ML estimates for real and hypothetical materials.

[ML-HSE06] lead scandium telluride (PbSc₂Te₄) in Pnma, lead monovacancy (remark: further charges may be stable): (0/−1) CTL above the VBM = 0.0 eV
[ML-r2SCAN+rVV10] NaPuH₂Br₈ in P1̄: electron effective mass m* = 15 m0
[ML-HSE06] Ba3Sn2Po6 in R-3c: formation energy = -1.0 eV atom⁻¹
[ML-r²SCAN] film of EuSi₂ on ZnTe(110): energy per unit interface area = -0.3 J/m²
[ML-r2SCAN+rVV10] 1L-arsenene on a NiAl(110) electrode: unrelaxed work of separation W_sep = 1.1 J/m²
[ML-RPBE] Hf2Sc22W7C14N16 in Amm2, (010) surface: *OH adsorption energy ΔE from RPBE = -1.3 eV
[ML-r2SCAN with HSE06's shift] amorphous 69.5B₂O₃–22SiO₂–8.5TiO₂ (mol%) (remark: a learned potential made the glass; this method failed a lab check): estimated Tauc bandgap E_g = 5.5 eV
[ML-HSE06] intermetallic RbKAuBi in Ama2: estimated electronic band gap = 1.4 eV
[ML-r²SCAN] RbY₅PdO₆F₇ in P2₁/c (remark: without LO-TO splitting): ω_max(Γ) = 661 1/cm
[ML-r2SCAN+rVV10] Rb₂SnSe₂S in P1̄, neutral sulfur monovacancy, S-rich: defect formation enthalpy ΔH_f = 1.7 eV
[ML-r²SCAN] LuScSbSO in Cmcm: modulus of rigidity = 37 GPa
[ML-r²SCAN] cesium rubidium lithium fluoride (CsRb₃Li₂F₆) in C2/m: electron effective mass m* = 0.5 m0
[ML-r2SCAN+rVV10] ordered La₃AsSe₁.₅S₀.₅ in P4/m: compression modulus = 76 GPa
[ML-r²SCAN] intermetallic Mg₂CoSn₂ in P2₁/m: unscreened plasma frequency = 3.1 eV
[ML-r²SCAN] barium niobium nitride (Ba₂NbN₃) in C2/c, (101) facet: surface energy γ = 0.8 J/m²
[ML-r2SCAN+rVV10 with HSE06 band edges] film of Zn(0001) on Cu₂CdGeSe₄(001) (remark: this method failed a lab check): Schottky barrier height for electrons = 0.0 eV
[ML-r2SCAN+rVV10] Li3V4O12 in P-1: effective mass of holes = 7 m0
[ML-DD-RSH-CAM] Zn₃TeSe₂ in I4̄m2, zinc monovacancy (remark: further charges may be stable): (0/−1) CTL above the VBM = 0.7 eV
[ML-r2SCAN+rVV10] Lu₂Si₃SnP₂O₁₅ in I4̄: electron effective mass m* = 2.4 m0
[ML-r²SCAN] CaLaSc4 in Imm2: compression modulus = 39 GPa
[ML-HSE06 on a learned potential's paths] beryllium cadmium telluride (BeCd₃Te₄) in P4̄3m, interstitial cadmium (Cdᵢ) diffusion, ion charge: 2, path: the easiest: diffusion barrier = 0.4 eV
[an ML model of a learned potential] amorphous 62.6SrO–22.7La₂O₃–8.6SiO₂–6.1TiO₂ (mol%): density = 4.9 g/cm^3
[ML-HSE06] K₃Tl(TeO₃)₂ in P3̄: estimated electronic band gap = 3.7 eV
[ML-r2SCAN+rVV10] RbSnI3 in R3m: compression modulus = 13 GPa
[ML-HSE06] sodium copper platinum sulfide (NaCuPtS₃) in Pnma, substitutional manganese on the copper site (remark: further charges may be stable): (+1/0) CTL above the VBM = 1.1 eV
[ML-r2SCAN+rVV10, without spin-orbit coupling, over all directions] sodium yttrium sulfide (NaYS₄) in P4/nbm: electron effective mass m* = 0.6 m0
[ML-r2SCAN+rVV10] V2Si3Sn9WO23 in Cc: estimated electronic band gap = 1.3 eV
[ML-r²SCAN] rubidium calcium zirconium fluoride (RbCaZrF₇) in Cmcm: modulus of rigidity = 26 GPa
[ML-r2SCAN with HSE06 band edges] ZrO2 in Pbca, N on O's site (remark: further charges may be stable): (+1/0) CTL above the VBM = 1.9 eV
[ML-r2SCAN+rVV10] amorphous Ta66Cu22N12 oxynitride with 50% N (remark: a learned potential made the glass): formation energy = -1.8 eV atom⁻¹
[ML-r²SCAN] intermetallic Sr₄Sc₃ in I4̄3d: estimated electronic band gap = 0.0 eV
[ML-r2SCAN with HSE06's shift] amorphous 65.2TiO₂–12.4Nb₂O₅–13.5HfO₂–9SiO₂ (mol%) (remark: a learned potential made the glass; this method failed a lab check): estimated Tauc bandgap E_g = 4.1 eV